| Compound | Method | Remark | Density ρ [g cm⁻³] |
|---|---|---|---|
| AlO₀.₉₄₇N₀.₃₆₈ glass | ML-r2SCAN+rVV10 | a learned potential made the glass | 3.11 |
| amorphous Sn78Fe14In8 oxide | ML-r2SCAN+rVV10 | a learned potential made the glass | 6.48 |
| 76ZrO₂·24SrO glass | ML-r2SCAN+rVV10 | a learned potential made the glass | 5.15 |
| 35Nb₂O₅·27.6Ta₂O₅·21.1HfO₂·16.3ZrO₂ glass | ML-r2SCAN+rVV10 | a learned potential made the glass | 6.03 |
| Ti₈₁N₁₉ glass | ML-r2SCAN | a learned potential made the glass | 4.68 |
| glassy Fe₉₃Ta₇ | ML-r2SCAN | a learned potential made the glass | 8.62 |
| 47.7HfO₂·16.3La₂O₃·18.6SiO₂·17.4TiO₂ glass | ML-r2SCAN+rVV10 | a learned potential made the glass | 6.62 |
| amorphous Cu30Al70 | ML-r2SCAN | a learned potential made the glass | 4.27 |